Estimates from a network trained on simulations for materials that may not exist (not calculations):

ML-r2SCAN with HSE06 band edges run on hexagonal GaP (gallium phosphide) (P63mc), point defect Mn_Ga, in the growth that favours it most (remark: further charges may be stable) finished: E_form (E_F at midgap) = 0.39 eV
ML-r2SCAN with HSE06 band edges run on Sr2Si2As3P (C2), Si on Sr's site, in the growth that favours it most (remark: further charges may be stable) finished: E_form (E_F at midgap) = 1.92 eV
ML-r2SCAN with HSE06 band edges run on rhombohedral BaMg3(CO3)4 (R32), point defect Ba_i, in the growth that favours it most (remark: further charges may be stable) finished: E_form (E_F at midgap) = 7.18 eV
ML-r2SCAN with HSE06 band edges run on MgGa2GeN4 (I-42m), Si on Ga's site, in the growth that favours it most (remark: further charges may be stable) finished: E_form (E_F at midgap) = 0.04 eV
an ML model of the study of a defect (r2SCAN, against HSE06's band edges, with one trapped carrier's self-interaction removed) run on triclinic BaV8O21 (P-1), point defect Ti_V (remark: further charges may be stable) finished: defect formation energy E_f (E_F at midgap, most favorable chemical potentials) = 1.57 eV
ML-r2SCAN+rVV10 with HSE06 band edges run on tetragonal Ba3CdTe4 (P-4m2), point defect Ba_Cd, in the growth that favours it most (remark: further charges may be stable) finished: E_form (E_F at midgap) = 1.25 eV
ML-r2SCAN with HSE06 band edges run on double perovskite lanthanum zinc titanate, point defect Mg_La, in the growth that favours it most (remark: further charges may be stable) finished: E_form (E_F at midgap) = 1.04 eV
an ML model of the study of a defect (r2SCAN+rVV10, against HSE06's band edges) run on In7GaSb8 (F-43m), interstitial Cl (remark: further charges may be stable) finished: defect formation energy E_f (E_F at midgap, most favorable chemical potentials) = 1.79 eV
ML-r2SCAN with HSE06 band edges run on trigonal BaCa2O3 (P-3m1), point defect La_Ba, in the growth that favours it most (remark: further charges may be stable) finished: E_form (E_F at midgap) = -1.77 eV
ML-r2SCAN+rVV10 with HSE06 band edges run on monoclinic SiAs (silicon arsenide) (C2/m), point defect Sn_As, in the growth that favours it most (remark: further charges may be stable) finished: E_form (E_F at midgap) = 0.87 eV
an ML model of the study of a defect (r2SCAN, against HSE06's band edges) run on rhombohedral La3YO6 (R-3), point defect H_i (remark: further charges may be stable) finished: defect formation energy E_f (E_F at midgap, most favorable chemical potentials) = 0.80 eV
an ML model of the study of a defect (r2SCAN, against HSE06's band edges) run on rhombohedral Sc3SbO6 (R-3), point defect Pd_i (remark: further charges may be stable) finished: defect formation energy E_f (E_F at midgap, most favorable chemical potentials) = 2.62 eV